Estimates from a network trained on simulations for known or invented materials (not simulated directly).

With ML-DFT-HSE06, we obtain for a Co_Ge center in Ca2Ge3O8 (C2/m) (remark: further charges may be stable) a transition level above valence band (0/-1) of 2.0 eV.
Calculations on Fe on K's site in KSi2As3 (C2/c) with ML-DFT-HSE06 (remark: further charges may be stable) yield a transition level above valence band (0/-1) of 1.2 eV.